crystal & space group & theory & effective mass of holes [m₀] \\
\hline
tetragonal AlC & P4₂/mnm, No. 136 & ML-DFT-r2SCAN & 0.8 \\
CaMnHf2Se6 & P212121 & ML-DFT-r2SCAN & 2.2 \\
BaSi6ON8 & Imm2 & ML-DFT-r2SCAN & 2.2 \\
C10H12PtN8S2 & P21/c & ML-r2SCAN+rVV10 & 7 \\